- indium oxide on top of gallium nitride: ML-r2SCAN with hybrid band edges (remark: a learned potential made the glass; this method failed a lab check) CBO (In₂O₃ relative to GaN) -1.71 eV
- Al₀.₈Si₀.₂N₁.₀₇ on top of 4H-SiC: ML-r2SCAN with hybrid band edges (remark: a learned potential made the glass; this method failed a lab check) CBO (Al₀.₈Si₀.₂N₁.₀₇ relative to 4H-SiC) 0.59 eV
- AlLaO₃ on top of SiGe: ML-r2SCAN with hybrid band edges (remark: a learned potential made the glass; this method failed a lab check) CBO (AlLaO₃ relative to SiGe) 2.40 eV
- Zn₂Tm₂O₅ on top of gallium nitride: ML-r2SCAN with hybrid band edges (remark: a learned potential made the glass; this method failed a lab check; 4f levels left out) CBO (Zn₂Tm₂O₅ relative to GaN) 0.37 eV
- Sr₀.₆Ta₀.₄O₁.₆ on top of InGaSb₂: ML-r2SCAN with hybrid band edges (remark: a learned potential made the glass; this method failed a lab check) CBO (Sr₀.₆Ta₀.₄O₁.₆ relative to InGaSb₂) 2.78 eV
- Dy₀.₆Zr₀.₄O₁.₇ on top of silicon: ML-r2SCAN with hybrid band edges (remark: a learned potential made the glass; this method failed a lab check; 4f levels left out) CBO (Dy₀.₆Zr₀.₄O₁.₇ relative to Si) 1.55 eV
- Nb₀.₇Y₀.₃O₂.₂ on top of 4H-SiC: ML-r2SCAN with hybrid band edges (remark: a learned potential made the glass; this method failed a lab check) CBO (Nb₀.₇Y₀.₃O₂.₂ relative to 4H-SiC) -0.26 eV
- amorphous Zr0.6Ba0.4O1.6 on 4H-SiC: ML-r2SCAN with hybrid band edges (remark: a learned potential made the glass; this method failed a lab check) CBO (Zr₀.₆Ba₀.₄O₁.₆ relative to 4H-SiC) 0.33 eV
- amorphous In0.8Sc0.2O1.5 on 4H-SiC: ML-r2SCAN with hybrid band edges (remark: a learned potential made the glass; this method failed a lab check) CBO (In₀.₈Sc₀.₂O₁.₅ relative to 4H-SiC) -1.85 eV
- Ta₀.₇La₀.₃O₁.₆N₀.₄ on top of 1L tungsten diselenide: ML-r2SCAN with hybrid band edges (remark: a learned potential made the glass; this method failed a lab check) CBO (Ta₀.₇La₀.₃O₁.₆N₀.₄ relative to WSe₂) 0.99 eV
- Be₀.₉Si₀.₁O₁.₁ on top of 4H-SiC: ML-r2SCAN with hybrid band edges (remark: a learned potential made the glass; this method failed a lab check) CBO (Be₀.₉Si₀.₁O₁.₁ relative to 4H-SiC) 2.18 eV
- amorphous Hf0.9Si0.1O1.6 on SiGe3: ML-r2SCAN with hybrid band edges (remark: a learned potential made the glass; this method failed a lab check) CBO (Hf₀.₉Si₀.₁O₁.₆ relative to SiGe₃) 2.45 eV